Machine-learning estimates, not calculations

1. SnO2 [P42/mnm], Ge migration by the interstitial mechanism, rutile, charge 0: surrogate r2SCAN migration barrier 0.69 eV
2. beta-Si3N4 [P63/m], Mn interstitial next to substitutional Ge on the Si site: estimated HSE06 (remark: shallow levels aren't counted) -1/-2 thermodynamic level (from VBM) 4.98 eV
3. 4H-SiC, Au_Si-Te_Si complex: surrogate HSE06 binding energy of the +1 complex 1.13 eV
4. β-Ga2O3 [C2/m], interstitial Li with a vacancy on the Ga sublattice as its nearest neighbour: ML-estimated HSE06 (remark: shallow levels aren't counted) position of the 0/-1 level above the VBM 1.33 eV
5. ZnS, Zn-site Sb with an adjacent Zn vacancy carrying total charge -1, zinc-blende: ML-r2SCAN kinetic barrier to long-range diffusion 1.55 eV
6. corundum (Al2O3), Cl interstitial immediately neighbouring Ge at a site normally held by Al: estimated HSE06 (remark: shallow levels aren't counted) charge transition level (+1/0) below the conduction band minimum 4.27 eV
7. zinc-blende InP, Cu at an interstitial site and As substituting for In side by side: estimated HSE06 (remark: shallow levels aren't counted) +2/+1 thermodynamic level below the CBM 1.11 eV
8. silicon, Au_Si-Cl_i complex: surrogate HSE06 binding energy (positive if they attract) (between neutral defects) 1.64 eV
9. InGaZnO4 [P2/m], nearest-neighbour configuration of one Na atom in place of a host Ga atom and a single Na interstitial, an ordered alloy: surrogate HSE06 binding energy for all-neutral constituents 3 eV
10. wurtzite ZnO, Mg_Zn-Na_i complex: surrogate HSE06 neutral complex dissociation energy 0 eV
11. monoclinic HfO2, Nb_Hf-W_Hf pair: estimated HSE06 (remark: shallow levels aren't counted) energy of the +3/+2 transition above the valence band top 2.67 eV
12. alpha-quartz SiO2, nearest-neighbour pair of Al substituting for Si and the Nb_Si substitutional defect: estimated HSE06 (remark: shallow levels aren't counted) transition level below conduction band (-1/-2) 0.78 eV
13. wurtzite GaN, complex of F occupying one N site and the Ga interstitial at nearest-neighbour separation: surrogate HSE06 fixed-charge binding energy (q = +5) -2.47 eV
14. zinc-blende GaP [F-43m], single F atom replacing P as a nearest neighbour of the V_P defect: ML-HSE06 (remark: shallow levels aren't counted) +1/0 level, VBM-referenced 1.09 eV
15. orthorhombic Si2N2O, nearest-neighbour pair of one Ti atom in place of a host Si atom and N on the O sublattice: estimated HSE06 binding energy (positive if they attract) (N_O(-1) + Ti_Si(-1) → N_O–Ti_Si(-2)) -1.1 eV
16. Hf0.5Zr0.5O2 in hafnia's polar orthorhombic form, with Hf and Zr in alternate (001) planes, interstitial Sr atom [+2]: ML-estimated r2SCAN migration barrier 2 eV
17. rhombohedral LaAlO3 [R-3c], nearest-neighbour configuration of the N-on-O substitution and one Li atom in place of a host La atom: surrogate HSE06 binding energy (attraction positive) for Li_La(-2) + N_O(-1) → Li_La–N_O(-3) -0.27 eV
18. w-AlN, nearest-neighbor pair of a vacant N site and Sn replacing an Al atom: surrogate HSE06 (remark: shallow levels aren't counted) thermodynamic charge transition level (-1/-2) from the valence band 4.76 eV
19. C, diffusing Mg interstitials in charge state 0, diamond-cubic: ML-predicted HSE06 migration barrier 1.95 eV
20. diamond-cubic Ge [Fd-3m], phosphorus substituting for germanium beside iodine in place of one germanium atom: ML-predicted HSE06 (remark: shallow levels aren't counted) E(+1/0) − E_VBM 0.57 eV
21. zinc-blende BAs, complex of tellurium in place of one arsenic atom and a vacancy on the arsenic site: ML-HSE06 fixed-charge binding energy for Te_As(+1) + v_As(+1) → Te_As–v_As(+2) -0.19 eV
22. zircon, ZrSiO4, interstitially diffusing Ta in the +5 charge state: surrogate r2SCAN migration barrier 1.08 eV
23. α-quartz GeO2, nearest-neighbor pair of Ti on the Ge site and N on the O site: ML-predicted HSE06 (remark: shallow levels aren't counted) +3/+2 transition level relative to the CBM (downward) 4.78 eV
24. hafnon, HfSiO4, Al on the Hf site next to a missing Si atom: ML-estimated HSE06 (remark: shallow levels aren't counted) transition level above valence band (-4/-5) 3.53 eV